These calculated values have been blurred a little, so none is exact.

Approximate HSE06 puts the (+6/+4) charge transition level below the CBM for the point defect C_O in rutile tin dioxide (remark: C_O(+6) may not be converged; C_O(+4) may not be converged; the host may rearrange around C_O(+4); the host may rearrange around C_O(+6)) at about 1.8 eV.
[approximate r²SCAN+rVV10 with HSE06 band edges] The CBO (BaCu₂S₂ − Ge) for the BaCu₂S₂ (101)/Ge (111) heterojunction is about 0.2 eV.
Note on substitutional Si on the Ga site at the InAs/GaSb(001) interface (1.33·10¹⁴ at./cm²): dopant energy on the Ga lattice site in the second GaSb atomic layer from the interface, relative to the primary interface site with approximate HSE06 is -0.06 eV.
The approximate r2SCAN data give the migration barrier in all three dimensions for diffusion of the Bi_Ge-Va_Ge complex in diamond-cubic germanium (Fd3̄m, doubly negative, unpaired electrons: 1) (remark: At the lowest form or the saddle a carrier is only weakly bound, and spreads over much of the supercell; The program warned of excitonic_instability at the lowest form or on the highest hop, so an electronic state may not be the lowest) as 1.4 eV.
Within approximate r2SCAN, the dopant energy at the interface relative to that in bulk Si₀.₅Ge₀.₅ for F_i at the Si₀.₅Ge₀.₅/Si(001) heterointerface (0.84·10¹⁴ at./cm²) (remark: the alloy is an ordered stand-in) comes to about 0.1 eV.
System: NaTaO3/AgTa0.5Sb0.5O3 on NaTaO3(001) (remark: this method failed a lab check: barrier for electrons); functional: approximate dielectric-dependent hybrid + SOC; CBO (AgTa₀.₅Sb₀.₅O₃ − NaTaO₃): -0.03 eV.
The entry for a nearest-neighbor Si_Hf–Y_Hf pair in m-hafnium oxide (remark: some electrons of Si_Hf–Y_Hf(-3) may be the host's own; some electrons of Si_Hf(-2) may be the host's own) records the approximate PBE0 binding energy of the complex (Si_Hf⁻² + Y_Hf⁻¹ ⇌ (Si_Hf-Y_Hf)⁻³, energy released on pairing) as -0.20 eV.
The approximate r2SCAN prediction for the work of separation W_sep without relaxation of crystalline HfAlC2 on amorphous Al2O3 with 7 O/nm² between them (remark: a learned potential made the glass) is about 2.4 J m⁻².
The approximate HSE06 functional places the (0/−1) charge transition level above the VBM for a nearest-neighbor N_O–Sn_Si pair in α-quartz silica at about 3.4 eV.
Density functional theory with approximate r2SCAN puts the dopant energy at the interface relative to that in bulk Si₀.₇₅Ge₀.₂₅ for Na_i at the Si₀.₇₅Ge₀.₂₅/Si(001) heterointerface (0.84·10¹⁴ at./cm²) (remark: the alloy is an ordered stand-in) at about 0.0 eV.
Note that the approximate r2SCAN binding energy of the complex (W_Hf⁻³ + Va_Hf⁻⁴ ⇌ (W_Hf-Va_Hf)⁻⁷, energy released on pairing) for a nearest-neighbor W_Hf–Va_Hf pair in monoclinic HZO (Pc, ordered alloy) (remark: some electrons of W_Hf–v_Hf(-7) may be the host's own; W_Hf–v_Hf(-7) may not be converged; W_Hf–v_Hf can rearrange into a lower defect; some electrons of W_Hf(-3) may be the host's own; v_Hf can rearrange into a lower defect; a level of W_Hf–v_Hf may be missing) is about -1.09 eV.
The value we adopt for the approximate HSE06 migration barrier in all three dimensions of vanadium interstitial migration in 3C-silicon carbide (F4̄3m, doubly positive, unpaired electrons: 3) (remark: If the spin changes on the way, to 1 unpaired electrons, the barrier in r2SCAN could be as low as 2.49 eV; If the spin changes on the way, to 1 unpaired electrons, the barrier in HSE06 could be as low as 2.58 eV) is about 2.51 eV.
With approximate r2SCAN, the minimum segregation energy for In in Al at 700 K is about -0.60 eV.
The dopant energy at the interface relative to that in bulk Si₀.₅Ge₀.₅ for carbon substituted for germanium or silicon at the interface of Si₀.₅Ge₀.₅ grown on Si(001) (0.84·10¹⁴ at./cm²) (remark: the alloy is an ordered stand-in), according to approximate r2SCAN, is -0.2 eV.
In this work, the binding energy of the complex (EF at the CBM, energy released on pairing) for a nearest-neighbor Hf_Al–Y_Al pair in corundum (alumina) (remark: some electrons of Hf_Al–Y_Al(-3) may be the host's own; some electrons of Hf_Al(-2) may be the host's own) at the approximate HSE06 level is 0.82 eV.
